Ba2Sr2CaCdBi2P2 in Cmc21
functional: ML-r2SCAN+rVV10
CBM effective mass: 0.28 m_e